an ML model of a learned potential gives amorphous Ga64Al36 oxynitride with 33% N a mass density ρm of 3.92 g/cm³. an ML model of a learned potential gives Ga₀.₈₄Mg₀.₁₆O₁.₂₅₆N₀.₁₀₉ glass a mass density ρm of 4.11 g/cm³. an ML model of a learned potential predicts that Si₀.₇₅Al₀.₂₅O₁.₃₄N₀.₃₅₆ glass has a mass density ρm of 2.54 g/cm³. an ML model of a learned potential predicts that Si₀.₈Ta₀.₁₃Al₀.₀₇O₁.₅₅₃N₀.₃₁₈ glass has a mass density ρm of 3.12 g/cm³. an ML model of a learned potential predicts that Se₅₄S₄₆ glass (at.%) has a mass density ρm of 3.17 g/cm³. an ML model of a learned potential predicts that amorphous As16S84 has a mass density ρm of 2.35 g/cm³. an ML model of a learned potential gives Si₁₃As₃₇Sb₁₈Se₃₂ glass (at.%) a mass density ρm of 4.41 g/cm³. an ML model of a learned potential gives (MgO)₀.₇₇₇(Al₂O₃)₀.₁₄₃(TiO₂)₀.₀₈ glass a mass density ρm of 3.03 g/cm³. an ML model of a learned potential predicts that (Al₂O₃)₀.₃₁₉(SiO₂)₀.₅₈₂(Y₂O₃)₀.₀₉₉ glass has a mass density ρm of 2.93 g/cm³. an ML model of a learned potential predicts that Ga₁₄Sb₁₂S₇₄ glass (at.%) has a mass density ρm of 3.09 g/cm³. an ML model of a learned potential gives (TiO₂)₀.₆₃(La₂O₃)₀.₁₂₇(Sc₂O₃)₀.₀₈₅(SiO₂)₀.₁₅₈ glass a mass density ρm of 4.57 g/cm³. an ML model of a learned potential predicts that Si₀.₇₅Al₀.₂₅O₁.₄₅₈N₀.₂₇₈ glass has a mass density ρm of 2.49 g/cm³. an ML model of a learned potential predicts that Ga₁₀Ge₅As₃₃S₅₂ glass (at.%) has a mass density ρm of 3.31 g/cm³. an ML model of a learned potential predicts that amorphous As25Si8Ga67 has a mass density ρm of 4.71 g/cm³. an ML model of a learned potential gives Ge₆₄Si₁₂As₈Te₁₆ glass (at.%) a mass density ρm of 4.82 g/cm³. an ML model of a learned potential predicts that (SiO₂)₀.₅₅(TiO₂)₀.₂₈(MgO)₀.₁₇ glass has a mass density ρm of 2.75 g/cm³. an ML model of a learned potential predicts that Ge₉Sb₆Se₈₅ glass (at.%) has a mass density ρm of 4.23 g/cm³. an ML model of a learned potential predicts that amorphous Sr58Si42 oxide has a mass density ρm of 3.77 g/cm³. an ML model of a learned potential predicts that Ge₀.₅₅Al₀.₃₄Ta₀.₁₁O₁.₅₁₅N₀.₂₄₇ glass has a mass density ρm of 4.03 g/cm³. an ML model of a learned potential predicts that amorphous Ge6As6S45Te43 has a mass density ρm of 4.22 g/cm³. an ML model of a learned potential gives Si₀.₅₅Al₀.₄₅O₀.₉₂₅N₀.₅₆₇ glass a mass density ρm of 2.79 g/cm³. an ML model of a learned potential predicts that amorphous Si47Y33Mg20 oxide has a mass density ρm of 3.52 g/cm³. an ML model of a learned potential gives Ge₂₇As₁₆Sb₄₇Te₁₀ glass (at.%) a mass density ρm of 5.62 g/cm³. an ML model of a learned potential gives (SiO₂)₀.₈₄(Al₂O₃)₀.₀₆₄(MgO)₀.₀₉₆ glass a mass density ρm of 2.28 g/cm³. an ML model of a learned potential predicts that amorphous Mg68Y17Ta15 oxynitride with 27% N has a mass density ρm of 4.59 g/cm³. an ML model of a learned potential gives amorphous Al40Mg28Si19Sc13 oxide a mass density ρm of 2.90 g/cm³. an ML model of a learned potential predicts that (Ga₂O₃)₀.₇(Ta₂O₅)₀.₃ glass has a mass density ρm of 5.28 g/cm³. an ML model of a learned potential predicts that Ge₁₈As₈Sb₁₁Te₅₅Se₈ glass (at.%) has a mass density ρm of 5.38 g/cm³. an ML model of a learned potential gives amorphous Sb87La13 oxide a mass density ρm of 4.68 g/cm³. an ML model of a learned potential gives (MgO)₀.₆₅₉(Al₂O₃)₀.₁₉₈(SiO₂)₀.₁₄₄ glass a mass density ρm of 2.84 g/cm³. an ML model of a learned potential gives Ge₃₂Si₁₁Se₅₇ glass (at.%) a mass density ρm of 4.16 g/cm³. an ML model of a learned potential predicts that (GeO₂)₀.₅₁₆(TiO₂)₀.₄₃₂(Y₂O₃)₀.₀₅₃ glass has a mass density ρm of 3.95 g/cm³.